Machine-learning estimates, not calculations

| formula | space group | system | method | result |
|---|---|---|---|---|
| sphalerite ZnTe | - | W_Zn substitution next to a zinc vacancy | ML-estimated HSE06 | binding energy for E_F pinned at the valence band's top 0.46 eV |
| theta-Al2O3 | - | Na on the Al sublattice adjacent to interstitial Li | surrogate HSE06 | binding energy evaluated at the conduction band's bottom 1.11 eV |
| zinc-blende ZnS | - | vanadium interstitial defect paired with Ag replacing Zn | ML-estimated HSE06 | Eb for Ag_Zn′ + vanadium_i^× → (Ag_Zn–vanadium_i)′ (> 0 is attractive) 0.41 eV |
| HfO2 | Pca21 | P-on-Hf substitution in the first coordination shell of one W atom in place of a host Hf atom | surrogate HSE06 | binding energy for E_F pinned at the host's own trapped hole's level 0.49 eV |
| wurtzite GaN | - | P occupying one Ga site and Ge at a site normally held by Ga side by side | ML-estimated HSE06 | reaction energy gain for Ge_Ga(+1) + P_Ga(+2) → Ge_Ga–P_Ga(+3) -0.94 eV |
| bulk 2H-MoS2 | - | La_Mo-Se_S pair | ML-predicted HSE06 | charge-neutral pair binding energy 0.03 eV |
| wurtzite AlN | - | substitutional Mn on the Al site in the first coordination shell of the Li interstitial | surrogate HSE06 | Fermi-level-dependent binding energy at the valence band's top -1.07 eV |
| diamond cubic Si | Fd-3m | C_i defect with a single Li interstitial as its nearest neighbour | estimated HSE06 | binding energy (positive if they attract) (C_i(0) + Li_i(+1) → C_i–Li_i(+1)) 0.71 eV |
| InGaZnO4 | P2/m | B atom occupying an In site paired with Zn replacing a Ga atom, an ordered alloy | ML-predicted HSE06 | energy released by the reaction B_In(+1) + Zn_Ga(0) → B_In–Zn_Ga(+1) 0.45 eV |
| beta-Ga2O3 | C2/m | nearest-neighbor pair of an O_i interstitial and Na replacing a Ga atom | surrogate HSE06 | binding energy of the -1 complex 1.72 eV |
| zinc-blende GaAs | F-43m | Na_Ga-O_i complex | ML-estimated HSE06 | binding energy of the complex formed via Na_Ga(-2) + O_i(0) → Na_Ga–O_i(-2) 0.31 eV |
| 4H-SiC | P63mc | Cl on C's site next to interstitial vanadium (V, which isn't a vacancy) | surrogate HSE06 | binding energy for (Cl_C–vanadium_i)²⁺ formed from Cl_C⁺ + vanadium_i⁺ (energy released on pairing) 1.41 eV |
| bixbyite Y2O3 | - | magnesium atom occupying an yttrium site paired with zirconium in place of one yttrium atom | ML-predicted HSE06 | binding energy (positive if they attract) (between neutral defects) 4.58 eV |
| monoclinic ZrO2 | - | Al substituting for Zr and interstitial Cl on neighbouring sites | ML-predicted HSE06 | pair binding energy (Al_Zr(-1) + Cl_i(0) → Al_Zr–Cl_i(-1)) 0.9 eV |
| HfZrO4 | Pc | nearest-neighbor pair of substitutional zinc on the zirconium sublattice and indium in place of one zirconium atom, an ordered alloy | estimated HSE06 | binding energy (Fermi level at the conduction band's bottom) -0.32 eV |
| bulk hexagonal BN | - | Be substituting for B in the first coordination shell of one P atom in place of a host N atom | ML-HSE06 | binding energy with pair and constituents neutral 1.71 eV |
| hafnon (HfSiO4) | - | complex of a Cd_Si substitution and Y in place of one Si atom | estimated HSE06 | complex binding energy, Cd_Si(-2) + Y_Si(-1) → Cd_Si–Y_Si(-3) -0.66 eV |
| hexagonal La2O3 | - | Sr occupying one La site paired with an interstitial Cr atom at nearest-neighbour distance | ML-predicted HSE06 | E_B (neutral) 3.61 eV |
| low quartz (SiO2) | - | nearest-neighbor pair of a lithium atom at an interstitial site and carbon at an oxygen site | estimated HSE06 | binding energy (positive if they attract) (Fermi level at the valence band's top) -1.64 eV |
| germanium | - | extra, interstitial N atom beside a C atom occupying a Ge site | surrogate HSE06 | reaction energy gain for C_Ge(0) + N_i(-1) → C_Ge–N_i(-1) 0.96 eV |
| ceria (CeO2) | Fm-3m | nearest-neighbour pair of Be at an interstitial site and Sb occupying one Ce site | estimated HSE06 | defect-pair binding energy for Sb_Ce(-1) + Be_i(+1) → Sb_Ce–Be_i(0) 0.78 eV |
| bixbyite In2O3 | Ia-3 | barium on the indium site paired with a nitrogen interstitial | surrogate HSE06 | E_B (neutral) 2 eV |
| beta-Si3N4 | - | 1NN complex of a single Si vacancy with one Ba atom in place of a host Si atom | ML-estimated HSE06 | charge-neutral pair binding energy 4.19 eV |
| cubic Sc2O3 | - | complex of the Ti-on-Sc substitution and the Mg-on-Sc substitution at nearest-neighbour separation | estimated HSE06 | binding energy for Mg_Sc(-1) + Ti_Sc(-1) → Mg_Sc–Ti_Sc(-2) -0.18 eV |
| zinc-blende CdTe | F-43m | Ag at a Cd site next to a N_i interstitial | ML-predicted HSE06 | binding energy associated with Ag_Cd(0) + N_i(+1) → Ag_Cd–N_i(+1) 0.66 eV |
| fluorite CaF2 | - | K interstitial in the first coordination shell of an extra Ni atom between lattice sites | estimated HSE06 | E_B (neutral) 1.26 eV |
| diamond | - | single B atom replacing C paired with a single C vacancy at nearest-neighbour distance | ML-predicted HSE06 | charge-conserving binding energy for B_C(-1) + v_C(0) → B_C–v_C(-1) 2.33 eV |
| B4 ZnO | - | complex of Zr substituting for Zn and substitutional K on the Zn site at nearest-neighbour separation | ML-HSE06 | pair binding energy (K_Zn(-1) + Zr_Zn(+2) → K_Zn–Zr_Zn(+1)) 0.99 eV |
| zinc-blende SiGe | - | Sb occupying one Si site in the first coordination shell of one N atom in an interstitial position, an ordered alloy | ML-estimated HSE06 | energy gain upon Sb_Si(+1) + N_i(0) → Sb_Si–N_i(+1) 0.12 eV |
| 2H-WSe2 | P63/mmc | substitutional Zr on the W site directly beside Ga occupying one W site | ML-predicted HSE06 | binding energy of the complex formed via Ga_W(0) + Zr_W(-1) → Ga_W–Zr_W(-1) 0.73 eV |
| zinc-blende InP | - | La_In-Mg_In complex | estimated HSE06 | binding energy (positive if they attract) (La_In(0) + Mg_In(-1) → La_In–Mg_In(-1)) 0.03 eV |
| zinc-blende ZnSe | - | Na_Zn-Y_Zn pair | ML-estimated HSE06 | reaction energy gain for Na_Zn(-1) + Y_Zn(+1) → Na_Zn–Y_Zn(0) 0.35 eV |